Estimates from a network trained on simulations

Calculations on trigonal Ra3Se2S [P-3m1] with ML-HSE06 hybrid DFT yield an electronic polarisability of 29.5 Å³ per formula unit.
Calculations on orthorhombic La5OSn2 [Pbam] with ML-r2SCAN meta-GGA yield an interband ε2 (2 eV) of 15.5.
Calculations on tetragonal In3FeCu2 [P4mm] with ML-r2SCAN meta-GGA yield a reflectance (550 nm) of 65.3 %.
Calculations on Rb3Mn(NO3)Br4 [Pnma] with ML-r²SCAN+U yield a distance to the next conduction band of its spin of 0.00 eV.
With ML-r2SCAN meta-GGA, we obtain for triclinic ordered CaCdTe0.5Se1.5 [P1] a net magnetic moment of 0.000 μB per atom.
With ML-r2SCAN meta-GGA, we obtain for monoclinic K2Li2PuS4 [C2/m] a hydrostatic bulk modulus of 34 GPa.
With ML-r²SCAN+U+rVV10 shifted to the HSE06 gap, we obtain for monoclinic SrIn2GeF8 [P2/m] a birefringence at 589 nm of 0.191.
With ML-r2SCAN meta-GGA, we obtain for hexagonal Zr6Sb2P [P-62m] an interband ε2 (5 eV) of 10.0.
With ML-r2SCAN meta-GGA, we obtain for Mg2MnTe2F2 [P-4m2] an electron mass (in the ab plane) of 0.87 m_e.
Calculations on Ba3SrN2F2 [Cm] with ML-HSE06 hybrid DFT yield a birefringence of 0.146.
With ML-r2SCAN meta-GGA, we obtain for trigonal TlPdCoF6 [P312] a net magnetic moment of 0.196 μB per atom.
Calculations on monoclinic Ba3SiN3H [C2/c] with ML-r²SCAN + SOC yield a valence spin splitting coefficient α of 0.0000 eV Å.